Predictions of a model fitted to DFT (not first-principles results).

MnPdGe(001) (I4/mcm) | ML-r2SCAN meta-GGA | adsorption energy of COOH by r2SCAN: -0.81 eV
LiBaN(110) (F-43m) | an ML model of the study of adsorption in HSE06 (starting from r²SCAN+rVV10's structures) | adsorption energy of CO by HSE06: -1.82 eV
Ni₃TeSe(001) (P2₁/m) | ML-RPBE | adsorption energy of N by RPBE: 1.78 eV
Mg₂MnHf₃N₆(100) (P2₁/m) | an ML model of the study of adsorption in HSE06+D4 (starting from r²SCAN+rVV10's structures) | adsorption energy of H by HSE06+D4: -0.03 eV
Ti₄InCo₆Sb(10-14) (R-3m) | ML-RPBE | adsorption energy of CH3 by RPBE: 0.21 eV
CaNb₂C₃(20-1) (C2/m) | ML-BEEF-vdW, on RPBE's structures | adsorption energy of H by BEEF-vdW: -0.68 eV
HoPdNi(011) (Imma) | ML-RPBE | adsorption energy of O by RPBE: -1.89 eV
Lu₂SnO₄(001) (Pmmn) | ML-BEEF-vdW, on RPBE's structures | adsorption energy of OH by BEEF-vdW: 0.29 eV
SnTeSe4 (P2/m), (20-1) surface | ML-RPBE | adsorption energy of OH by RPBE: 1.08 eV
HgY₈Dy₇Te₂₄(0001) (R3m) | an ML model of the study of adsorption in HSE06+D4 (starting from r²SCAN's structures) | adsorption energy of H by HSE06+D4: -0.43 eV
Ta₄NiAl(101) (I422) | ML-RPBE | adsorption energy of OH by RPBE: -1.66 eV
MgV₂ZnCdO₈(100) (P-42₁m) | ML-r2SCAN meta-GGA | adsorption energy of CH3 by r2SCAN: 0.64 eV
Ti3Nb3ZnRu2 (R-3m), (10-11) surface | ML-RPBE | adsorption energy of CH3 by RPBE: 0.03 eV
TiPt₂Si(111) (P4/mmm) | an ML model of the study of adsorption in HSE06+D4 (starting from r²SCAN's structures) | adsorption energy of H by HSE06+D4: -0.53 eV
FeHf₂B(110) (Pnma) | ML-RPBE | adsorption energy of C by RPBE: 0.74 eV
Ca₃Cu₄Ge₄(114) (Immm) | ML-BEEF-vdW, on RPBE's structures | adsorption energy of OOH by BEEF-vdW: 1.96 eV
C₇H₈O₂S(100) (P-1) | ML-r2SCAN meta-GGA | adsorption energy of N2 by r2SCAN: 1.79 eV
NiPt₂Zn(104) (P4/mmm) | ML-BEEF-vdW, on RPBE's structures | adsorption energy of C by BEEF-vdW: 2.34 eV
CrO3 (P21/c), (21-1) surface | ML-r2SCAN meta-GGA | adsorption energy of H by r2SCAN: -1.03 eV
Lu₃Te₄(211) (I-43d) | an ML model of the study of adsorption in HSE06+D4 (starting from r²SCAN's structures) | adsorption energy of CO by HSE06+D4: -1.84 eV
Zn₅Mg₆(123) (Immm) | ML-RPBE | adsorption energy of COOH by RPBE: -0.90 eV
Hf₂MoZn(001) (P4/mmm) | ML-RPBE | adsorption energy of H by RPBE: -0.59 eV
Y₃Co₂In₃(011) (Amm2) | ML-BEEF-vdW, on RPBE's structures | adsorption energy of O by BEEF-vdW: -2.17 eV
Y₆RhS₅(10-1) (C2/m) | an ML model of the study of adsorption in HSE06+D4 (starting from r²SCAN's structures) | adsorption energy of O by HSE06+D4: -1.73 eV
NiSi3 (Im-3), (211) surface | an ML model of the study of adsorption in HSE06+D4 (starting from r²SCAN's structures) | adsorption energy of H by HSE06+D4: -0.60 eV
RbBaAs (F-43m), (211) surface | ML-r2SCAN meta-GGA | adsorption energy of F by r2SCAN: -2.07 eV
Zr₃Co₈Cu(0001) (R-3m) | ML-r2SCAN meta-GGA | adsorption energy of H by r2SCAN: -0.81 eV
Rh₄PtB₂(100) (Ima2) | ML-RPBE | adsorption energy of O by RPBE: 0.20 eV
Y₃ScIn(010) (Cmcm) | ML-RPBE | adsorption energy of CH3 by RPBE: 0.07 eV
antimony pentoxide (Sb₂O₅) (Pc), (010)-oriented surface | ML-BEEF-vdW, on RPBE's structures | adsorption energy of H by BEEF-vdW: -1.29 eV
Ni₃Hf₇S₁₄(0001) (P-3) | an ML model of the study of adsorption in HSE06+D4 (starting from r²SCAN's structures) | adsorption energy of CO by HSE06+D4: -1.39 eV
TiNi₂₀Ga₂Ge₆(111) (Fm-3m) | ML-RPBE | adsorption energy of CO by RPBE: -1.53 eV